crystal  space group  method  remark  result
film of Ti(0001) on BN(0001) (layered boron nitride structure)  -  ML-r²SCAN+rVV10  this method failed a lab check  reversible work per unit area to separate the interface into two free surfaces 1.19 J/m²
Cr4TlTe8  No. 216  ML-r²SCAN+rVV10  -  intraband plasma frequency 2.02 eV
a-Si11.7Nb10.4Ti9.5O68.4  -  ML-r²SCAN+rVV10  a learned potential made the glass  formation energy E_f -2.99 eV per atom
film of hexagonal MoS2(0001) on cubic ScNiBi(110)  -  ML-r²SCAN+rVV10 with HSE06 band edges  -  VBM of MoS2 relative to ScNiBi -1.04 eV
HfOs on a Si(110) substrate  -  ML-r²SCAN  -  specific interfacial energy 0.98 J/m²
NbSr2O4  No. 55  ML-r²SCAN and HSE06  -  high-frequency relative permittivity 4.00
ScInFe3B3O12  P1  ML-r²SCAN+U  -  formation energy per atom -2.37 eV per atom
In0.4375Ga0.5625As/ZnSe0.8125Te0.1875 on GaAs(110)  -  ML-HSE06 with spin–orbit coupling  this method failed a lab check  CBM of ZnSe0.8125Te0.1875 relative to In0.4375Ga0.5625As 0.45 eV